Machine-learning estimates, not calculations

Crystal; Functional; Remark; Ideal work of separation [J/m²]
hexagonal GaN(11-20)/α-Cr2O3(01-12); ML-predicted r2SCAN+rVV10; -; 3.1
orthorhombic Na2PtO2(011)/rhombohedral RhF3(01-12); ML-predicted r2SCAN+rVV10; -; 1.4
tetragonal Ta5Si3(101)/cubic BaNbO3(111); ML-predicted r2SCAN+rVV10; -; 3.1
α-Ta(110)/perovskite CaSnO3(010); ML-predicted r2SCAN+rVV10; this method failed a lab check: work of separation; 4
Fd-3m SrPd2(111) on P-3m1 SrMg2Bi2(0001); ML-predicted r2SCAN+rVV10; this method failed a lab check: work of separation; 1.3
CoAl(110) on In2O3(110) (bixbyite structure); ML-predicted r2SCAN+rVV10; this method failed a lab check: a work of adhesion's change between two substrates; 2.1
cubic Nb3Sn(110)/cubic TbHg(100); ML-predicted r2SCAN+rVV10; -; 3.3
R-3m Ti8C5(0001) on P63/mmc Ta3AlC2(0001); ML-predicted r2SCAN+rVV10; -; 6.1
P4/mmm MnIr(101) on Pnma SnSe(100); ML-predicted r2SCAN+rVV10; this method failed a lab check: work of separation; 1.6
C15 YRh2(100)/B2 HoMg(100); ML-predicted r2SCAN+rVV10; -; 3.6
Pb(001) bonded to GeO2(100) (rutile type); ML-predicted r2SCAN+rVV10; this method failed a lab check: a work of adhesion's change between two substrates; 0.5
hexagonal Pt2B(0001)/scheelite CaWO4(112); ML-predicted r2SCAN+rVV10; this method failed a lab check: work of separation; 0.8
fcc Pt(100)/hexagonal Be(10-10); ML-predicted r2SCAN+rVV10; -; 5.3
fcc Au(111)/tetragonal AlInP2(112) [zincblende (110)]; ML-predicted r2SCAN+rVV10; this method failed a lab check: work of separation; 1.3
P63/m Sr3GaN3(0001) on P63mc ZnS(10-10); ML-predicted r2SCAN+rVV10; -; 1
B2 HoRh(110)/D022 NbGa3(101); ML-predicted r2SCAN+rVV10; -; 3
P312 SrGeTeO6(0001) on R-3m B(10-11); ML-predicted r2SCAN+rVV10; -; 0.6
Fm-3m Au(100) on I-42d CdGeAs2(100); ML-predicted r2SCAN+rVV10; this method failed a lab check: work of separation; 1.5
monoclinic Cu2GeS3(010)/trigonal Te(10-10); ML-predicted r2SCAN+rVV10; -; 0.3
C49 ZrSi2(001)/rock-salt InTe(111); ML-predicted r2SCAN+rVV10; -; 1.1
Ce(111) on Mo2C(101) (ζ-Fe2N structure); ML-predicted r2SCAN+rVV10; this method has passed no lab check, and failed one on pairs that react; 3.8
tetragonal Hf3Si2(100)/NaCl-type ErAs(100); ML-predicted r2SCAN+rVV10; -; 2.1
orthorhombic Nb5B6(010)/hexagonal BaAgP(10-10); ML-predicted r2SCAN+rVV10; this method failed a lab check: work of separation; 1.7
body-centered tetragonal In(101)/cubic GeTe(111); ML-predicted r2SCAN+rVV10; this method failed a lab check: work of separation; 0.7